Machine-learning estimates, not calculations

Formula; Space group; Case; Functional; Remark; Result
β-Si3N4; P63/m; one Al atom in place of a host Si atom with Li at a site normally held by Si as its nearest neighbour; estimated HSE06; shallow levels aren't counted; transition level above valence band (-2/-3) 2.45 eV
HfZrO4; Pc; W substituting for Hf with substitutional Sc on the Hf site as its nearest neighbour, an ordered alloy; surrogate HSE06; shallow levels aren't counted; ε(-4/-5) − E_V 5.44 eV
cubic InP; F-43m; Be_i-C_i complex; estimated HSE06; shallow levels aren't counted; ε(+2/+1) measured down from the conduction band edge 1.07 eV
beta-Ga2O3; C2/m; C_O-Re_Ga pair; ML-HSE06; -; binding energy of the +2 complex 1.01 eV
rutile GeO2; -; K_Ge-Sr_Ge complex; surrogate HSE06; -; stabilization energy of the pair in K_Ge(0) + Sr_Ge(0) → K_Ge–Sr_Ge(0) 2.53 eV
Sc2O3; Ia-3; Pd in interstitial configuration carrying total charge +2, bixbyite; estimated HSE06; -; migration energy 1.88 eV
cubic BAs; -; substitutional Ti on the B sublattice beside Sr at a B site; surrogate HSE06; -; defect-pair binding energy for Sr_B(0) + Ti_B(+1) → Sr_B–Ti_B(+1) 0.44 eV
LiTaO3; -; Si(i) in charge state +4, rhombohedral; ML-r2SCAN; -; migration energy 2.48 eV
4H-SiC; -; Mg at a Si site paired with a Li_i interstitial; estimated HSE06; shallow levels aren't counted; energy of the +1/0 transition above the valence band top 0.27 eV
hexagonal BN; -; F_i defect and P occupying one N site side by side; estimated HSE06; -; neutral complex dissociation energy 2.26 eV
zinc-blende ZnSe; -; Ge in interstitial configuration with charge 0; surrogate r2SCAN; -; activation energy for migration 0.6 eV
zinc-blende ZnS; -; complex of interstitial Fe and an extra, interstitial H atom; estimated HSE06; shallow levels aren't counted; ε(+2/+1) above the valence band maximum 1.05 eV